{"formula": "Ru(0001) on Si-ended Ti3SiC2(0001) (312 MAX structure)", "xc": "ML-r2SCAN+rVV10", "remark": "this method failed a lab check", "work of separation [J/m²]": 4.8}
{"formula": "YOF (0001) (rhombohedral oxyfluoride structure)/La (001) interface", "xc": "ML-r2SCAN+rVV10", "remark": "this method failed a lab check", "work of separation [J/m²]": 0.6}
{"formula": "ScB2 (10−11) (aluminium diboride structure)/Pt (001) interface", "xc": "ML-r2SCAN+rVV10", "remark": "this method failed a lab check", "work of separation [J/m²]": 4.8}
{"formula": "O-terminated PtCoO2 (01−11) (delafossite structure)/Al (111) interface", "xc": "ML-r2SCAN+rVV10", "remark": "this method failed a lab check", "work of separation [J/m²]": 3.0}
{"formula": "La-terminated La2SiO5 (010) (X1 oxyorthosilicate structure)/CuAu (101) interface", "xc": "ML-r2SCAN+rVV10", "remark": "this method failed a lab check", "work of separation [J/m²]": 0.8}
{"formula": "TiSi2 (111) (C54 structure)/Pd (111) interface", "xc": "ML-r2SCAN+rVV10", "remark": "this method failed a lab check", "work of separation [J/m²]": 4.1}
{"formula": "Y(0001) on TaN-ended TaN(0001) (ε-TaN structure)", "xc": "ML-r2SCAN+rVV10", "remark": "this method failed a lab check", "work of separation [J/m²]": 4.3}
{"formula": "Mg(0001) on V-ended V3Si(001) (A15 structure)", "xc": "ML-r2SCAN+rVV10", "remark": "this method failed a lab check", "work of separation [J/m²]": 2.3}